Estimates for ideal, clean interfaces

Pm-3m SrTl(110) on P42/mnm IrO2(100) | ML-estimated r2SCAN+rVV10 | work of separation (WoS): 2.83 J/m2
MgTa2O6 (100)/AuBr (001) junction | ML-estimated r2SCAN+rVV10 | work of separation (WoS): 0.2 J/m2
NbP (001)/Ta2B (101) junction | ML-estimated r2SCAN+rVV10 | work of separation (WoS): 4.67 J/m2
ScS (100)/WSi2 (001) junction | ML-estimated r2SCAN+rVV10 | work of separation (WoS): 2 J/m2
WC (11-20)/SiSe2 (100) junction | ML-estimated r2SCAN+rVV10 (remark: this method failed a lab check: work of separation) | work of separation (WoS): 1.82 J/m2
BaSnO3 (100)/Ba2NF (10-14) junction | ML-estimated r2SCAN+rVV10 | work of separation (WoS): 2.83 J/m2
Mo (111)/hexagonal C (0001) junction | ML-estimated r2SCAN+rVV10 | work of separation (WoS): 0.98 J/m2
Ag3Sn (100)/Ta5N6 (0001) junction | ML-estimated r2SCAN+rVV10 | work of separation (WoS): 2.16 J/m2